Machine-learning estimates for materials that may not exist

With ML-DFT-r2SCAN, we obtain for a tetragonal K₃W₂Si₂N₈(102) slab (P4̄, no. 81) an Ead of O using r²SCAN of -0.21 eV.
With an ML model of the study of adsorption in HSE06+D4 (starting from r²SCAN's structures), we obtain for the (110) surface of CaPtAu5 (I-4m2) an adsorption energy E_ads of OH calculated using HSE06 with the D4 dispersion correction of -0.09 eV.
Calculations on an orthorhombic CaMg₅Ga₂(105) slab (Immm, no. 71) with ML-RPBE yield a N adsorption energy (RPBE) of -0.48 eV.
With ML-RPBE, we obtain for the (10-10) surface of Y8Zn4PdPb3O24 (P63) a S adsorption energy (RPBE) of 0.14 eV.
Calculations on a cubic zinc telluride(110) slab with ML-RPBE yield a H adsorption energy (RPBE) of 1.62 eV.
Calculations on an orthorhombic SmCoGe(101) slab (Pnma, no. 62) with ML-RPBE yield an O adsorption energy (RPBE) of -1.48 eV.
Calculations on the (011) surface of YRuAl (Pnma) with an ML model of the study of adsorption in HSE06+D4 (starting from r²SCAN's structures) yield an energy of adsorption of hydrogen from D4-corrected HSE06 of -0.97 eV.
With ML-DFT-r2SCAN, we obtain for a cubic Fe₂TiAs(311) slab (Fm3̄m, no. 225) an energy of adsorption of NH₃ (r²SCAN meta-GGA) of -1.16 eV.
With an ML model of the study of adsorption in HSE06 (starting from r²SCAN's structures), we obtain for an orthorhombic Gd₂GaFe(001) slab (Amm2, no. 38) a HSE06 ΔE_ads(O) of -2.13 eV.
With ML-BEEF-vdW, on RPBE's structures, we obtain for a tetragonal Hf₂AgH₃(001) slab (P4/nmm, no. 129) an adsorption energy ΔE_H calculated with the BEEF-vdW functional of -0.08 eV.
Calculations on a tetragonal ordered Ga₀.₅Al₀.₅P(112) slab (P4̄m2, no. 115) with ML-RPBE yield a RPBE-calculated adsorption energy E_ads for CO of -0.45 eV.
With ML-RPBE, we obtain for an orthorhombic BaMgCdTeS₂(110) slab (Cmc2₁, no. 36) a H adsorption energy (RPBE) of 1.24 eV.
With ML-DFT-r2SCAN, we obtain for an orthorhombic Co₁₈Ir₅Pd₃Pt₂(010) slab (Immm, no. 71) an energy of adsorption of OOH (r²SCAN meta-GGA) of 3.42 eV.
Calculations on the (114) surface of GeZrO4 (I41/a) with an ML model of the study of adsorption in HSE06 (starting from r²SCAN's structures) yield a HSE06 ΔE_ads(H) of -0.08 eV.
With ML-RPBE, we obtain for the (131) surface of Pd8SiAs2 (C2/m) a RPBE-calculated adsorption energy E_ads for CO of -1.22 eV.
Calculations on a hexagonal Rh₂CaSb₃(112̄0) slab (P6₃22, no. 182) with ML-RPBE yield a S adsorption energy (RPBE) of -0.91 eV.